Crystal  Symmetry  Theory  Result
tetragonal BaSnSb  P4/nmm  ML-PBEsol + spin-orbit coupling  phonon-limited resistivity at 300 K 63 μΩ cm
tetragonal Ba2Sn3InGe4  P-4m2  ML-r2SCAN meta-GGA  predicted band gap 0.00 eV